Surrogate-model predictions for real and hypothetical materials (not calculations)

## glassy Ca$_{0.48}$Si$_{0.34}$P$_{0.18}$
ML-r2SCAN results
remark: a learned potential made the glass; the modulus is about 15% above a fully relaxed glass's
Young's modulus: 50 GPa

## glassy zirconium hafnium oxynitride (Zr$_{0.94}$Hf$_{0.06}$O$_{1.556}$N$_{0.296}$)
ML-r²SCAN+rVV10 results
remark: a learned potential made the glass
Young's modulus: 146 GPa

## amorphous Si43Hf21B22Ca14 oxide
ML-r²SCAN+rVV10 results
remark: a learned potential made the glass
Young's modulus: 69 GPa

## glassy Bi$_{0.72}$Si$_{0.28}$O$_{x}$
ML-r²SCAN+rVV10 results
remark: a learned potential made the glass
Young's modulus: 51 GPa

## glassy Zn$_{0.81}$Ga$_{0.1}$Mg$_{0.06}$W$_{0.03}$O$_{x}$
ML-r²SCAN+rVV10 results
remark: a learned potential made the glass
Young's modulus: 91 GPa

## glassy aluminum lanthanum oxynitride (Al$_{0.59}$La$_{0.41}$O$_{0.614}$N$_{0.59}$)
ML-r²SCAN+rVV10 results
remark: a learned potential made the glass
Young's modulus: 113 GPa

## glassy Bi$_{0.82}$Pb$_{0.16}$Ba$_{0.02}$O$_{x}$
ML-r²SCAN+rVV10 results
remark: a learned potential made the glass
Young's modulus: 34 GPa

## glassy Zn$_{0.7}$Mg$_{0.25}$Ge$_{0.05}$O$_{x}$
ML-r²SCAN+rVV10 results
remark: a learned potential made the glass
Young's modulus: 95 GPa

## glassy Ta$_{0.56}$Zr$_{0.25}$B$_{0.19}$O$_{x}$
ML-r²SCAN+rVV10 results
remark: a learned potential made the glass
Young's modulus: 91 GPa

## glassy SiCNH (atomic ratio Si:C:N:H = 23:32:23:22, 2.864 g/cc)
ML-r²SCAN+rVV10 results
remark: a learned potential made the glass
Young's modulus: 274 GPa

## glassy Te$_{0.5}$Se$_{0.24}$Ge$_{0.14}$P$_{0.12}$
ML-r²SCAN+rVV10 results
remark: a learned potential made the glass
Young's modulus: 18 GPa

## glassy Ta$_{0.59}$Y$_{0.33}$Hf$_{0.08}$O$_{x}$
ML-r²SCAN+rVV10 results
remark: a learned potential made the glass
Young's modulus: 104 GPa

## non-crystalline Fe$_{0.72}$B$_{0.23}$Hf$_{0.05}$
ML-r2SCAN results
remark: a learned potential made the glass; the modulus is about 15% above a fully relaxed glass's
Young's modulus: 176 GPa

## amorphous La60Al23Ti17 oxide
ML-r²SCAN+rVV10 results
remark: a learned potential made the glass
Young's modulus: 90 GPa

## glassy Si$_{0.38}$K$_{0.32}$Ge$_{0.3}$O$_{x}$
ML-r²SCAN+rVV10 results
remark: a learned potential made the glass
Young's modulus: 39 GPa

## non-crystalline Fe$_{0.66}$Cu$_{0.21}$P$_{0.13}$
ML-r2SCAN results
remark: a learned potential made the glass; the modulus is about 15% above a fully relaxed glass's
Young's modulus: 130 GPa

## glassy Ga$_{0.46}$Zn$_{0.28}$W$_{0.26}$O$_{x}$
ML-r²SCAN+rVV10 results
remark: a learned potential made the glass
Young's modulus: 64 GPa

## glassy silicon-boron-carbon-nitrogen (5 at.% Si, 86 at.% B, 6 at.% C and 3 at.% N, 1.938 g/cc)
ML-r²SCAN+rVV10 results
remark: a learned potential made the glass
Young's modulus: 201 GPa

## amorphous In37Ge25Se38
ML-r²SCAN+rVV10 results
remark: a learned potential made the glass
Young's modulus: 42 GPa

## glassy N$_{0.68}$B$_{0.32}$ (2.877 g/cc)
ML-r²SCAN+rVV10 results
remark: a learned potential made the glass
Young's modulus: 432 GPa

## glassy Se$_{0.76}$Ge$_{0.2}$In$_{0.04}$
ML-r²SCAN+rVV10 results
remark: a learned potential made the glass
Young's modulus: 14 GPa

## glassy Se$_{0.52}$Sn$_{0.24}$S$_{0.24}$
ML-r²SCAN+rVV10 results
remark: a learned potential made the glass
Young's modulus: 18 GPa

## amorphous Al45Co38La17 oxide
ML-r²SCAN+rVV10 results
remark: a learned potential made the glass
Young's modulus: 107 GPa

## glassy B$_{0.64}$C$_{0.19}$N$_{0.17}$ (1.877 g/cc)
ML-r²SCAN+rVV10 results
remark: a learned potential made the glass
Young's modulus: 182 GPa

## glassy S$_{0.43}$In$_{0.27}$La$_{0.18}$Ge$_{0.12}$
ML-r²SCAN+rVV10 results
remark: a learned potential made the glass
Young's modulus: 44 GPa

## amorphous Ge5Zn6Se89
ML-r²SCAN+rVV10 results
remark: a learned potential made the glass
Young's modulus: 14 GPa

## glassy aluminum indium oxide (In/(Al+In) = 0.07)
ML-r²SCAN+rVV10 results
remark: a learned potential made the glass
Young's modulus: 160 GPa

## glassy La$_{0.51}$Sn$_{0.39}$Hf$_{0.1}$O$_{x}$
ML-r²SCAN+rVV10 results
remark: a learned potential made the glass
Young's modulus: 97 GPa

## glassy Ag$_{0.42}$As$_{0.29}$S$_{0.29}$
ML-r²SCAN+rVV10 results
remark: a learned potential made the glass
Young's modulus: 39 GPa

## glassy silicon strontium boron barium oxynitride (Si$_{0.76}$Sr$_{0.09}$B$_{0.08}$Ba$_{0.07}$O$_{1.265}$N$_{0.357}$)
ML-r²SCAN+rVV10 results
remark: a learned potential made the glass
Young's modulus: 77 GPa

## glassy Hf$_{0.56}$H$_{0.44}$ (2.042 g/cc)
ML-r²SCAN+rVV10 results
remark: a learned potential made the glass
Young's modulus: 117 GPa

## amorphous Ta64W36 oxide
ML-r²SCAN+rVV10 results
remark: a learned potential made the glass
Young's modulus: 63 GPa